Values estimated by a neural network for materials that may not exist (not calculations).

## RbHoO2(10-14) covered by silver(110)
ML-r²SCAN+rVV10 results
remark: this method failed a lab check
interface separation energy: 0.8 J/m^2

## lanthanum gallate (100) covered by zinc selenide (111)A, lattice match 2
ML-r²SCAN+rVV10 results
remark: this method failed a lab check
interface separation energy: 1.1 J/m^2

## I4/mmm Mn3Ga(001) on F-43m BN(110)
ML-r²SCAN+rVV10 results
remark: this method failed a lab check
interface separation energy: 2.1 J/m^2

## tetragonal yttrium disilicide (001) covered by magnesium(0001)
ML-r²SCAN+rVV10 results
remark: this method failed a lab check
interface separation energy: 1.5 J/m^2

## monoclinic gallium oxide (100) covered by tantalum nitride (10-11) [P-62m]
ML-r²SCAN+rVV10 results
remark: this method failed a lab check
interface separation energy: 1.6 J/m^2

## P6/mmm HfB2(11-20) on P-3m1 Ag2BaS2(0001)
ML-r²SCAN+rVV10 results
remark: this method failed a lab check
interface separation energy: 2.0 J/m^2

## R-3m B(10-11) on Fm-3m CaO(100)
ML-r²SCAN+rVV10 results
remark: this method failed a lab check
interface separation energy: 1.8 J/m^2

## P63/mmc PdTe(10-10) on Pm-3m Cu3Au(111)
ML-r²SCAN+rVV10 results
remark: this method failed a lab check
interface separation energy: 1.7 J/m^2

## hafnium tritelluride (001) covered by NaRhO2(0001)
ML-r²SCAN+rVV10 results
remark: this method failed a lab check
interface separation energy: 0.8 J/m^2

## sodium chloride (100) covered by yttrium dihydride (111)
ML-r²SCAN+rVV10 results
remark: this method failed a lab check
interface separation energy: 0.3 J/m^2

## silicon(111) covered by dimolybdenum nitride (101)
ML-r²SCAN+rVV10 results
remark: this method failed a lab check
interface separation energy: 4.1 J/m^2

## potassium sulfide (111) covered by magnesium chloride (0001)
ML-r²SCAN+rVV10 results
remark: this method failed a lab check
interface separation energy: 0.1 J/m^2

## I-42d MgGeAs2(110) on C2/m MgV2O6(201)
ML-r²SCAN+rVV10 results
remark: this method failed a lab check
interface separation energy: 0.7 J/m^2

## gallium fluoride (0001) covered by silver aluminum telluride (101), lattice match 2
ML-r²SCAN+rVV10 results
remark: this method failed a lab check
interface separation energy: 1.2 J/m^2

## ruthenium(0001) covered by Nb3B2(100)
ML-r²SCAN+rVV10 results
remark: this method failed a lab check
interface separation energy: 4.9 J/m^2

## magnesium fluoride (110) covered by technetium(0001)
ML-r²SCAN+rVV10 results
remark: this method failed a lab check
interface separation energy: 0.7 J/m^2

## trinickel diselenide (10-11) covered by ruthenium dioxide (100), lattice match 2
ML-r²SCAN+rVV10 results
remark: this method failed a lab check
interface separation energy: 0.9 J/m^2

## potassium aurate (011) covered by platinum manganese (110)
ML-r²SCAN+rVV10 results
remark: this method failed a lab check
interface separation energy: 1.9 J/m^2

## KLaO2(10-14) covered by SiGe(110)
ML-r²SCAN+rVV10 results
remark: this method failed a lab check
interface separation energy: 0.8 J/m^2

## zirconium silicate (100) covered by SrGa4(101)
ML-r²SCAN+rVV10 results
remark: this method failed a lab check
interface separation energy: 0.9 J/m^2

## copper indium sulfide (110) covered by KYS2(10-11)
ML-r²SCAN+rVV10 results
remark: this method failed a lab check
interface separation energy: 0.5 J/m^2

## InGaP2(100) [zincblende (110)] covered by Ti2GaN(0001), lattice match 2
ML-r²SCAN+rVV10 results
remark: this method failed a lab check
interface separation energy: 3.3 J/m^2

## manganese sulfide (100) covered by Zr3GeO8(101)
ML-r²SCAN+rVV10 results
remark: this method failed a lab check
interface separation energy: 1.3 J/m^2

## tantalum trisulfide (10-2) covered by TlAsS2(001)
ML-r²SCAN+rVV10 results
remark: this method failed a lab check
interface separation energy: 0.3 J/m^2

## AlGaN2(100) [wurtzite (11-20)] covered by iridium(111)
ML-r²SCAN+rVV10 results
remark: this method failed a lab check
interface separation energy: 2.7 J/m^2

## copper aluminum ditelluride (110) covered by orthorhombic perovskite barium titanate (100)
ML-r²SCAN+rVV10 results
remark: this method failed a lab check
interface separation energy: 0.8 J/m^2

## I4/m Hf5Te4(100) on R-3m RbHoS2(0001)
ML-r²SCAN+rVV10 results
remark: this method failed a lab check
interface separation energy: 0.2 J/m^2

## yttrium oxyfluoride (0001) covered by sodium sulfide (110)
ML-r²SCAN+rVV10 results
remark: this method failed a lab check
interface separation energy: 0.5 J/m^2

## F-43m BAs(110) on Pnma MoO3(100)
ML-r²SCAN+rVV10 results
remark: this method failed a lab check
interface separation energy: 0.7 J/m^2

## hexagonal copper aluminum oxide (10-10) covered by niobium diantimonide (20-1)
ML-r²SCAN+rVV10 results
remark: this method failed a lab check
interface separation energy: 0.6 J/m^2

## YGa2(10-11) covered by potassium fluoride (100)
ML-r²SCAN+rVV10 results
remark: this method failed a lab check
interface separation energy: 0.5 J/m^2

## Pbcn Rh2O3(100) on F-43m InP(100)
ML-r²SCAN+rVV10 results
remark: this method failed a lab check
interface separation energy: 2.3 J/m^2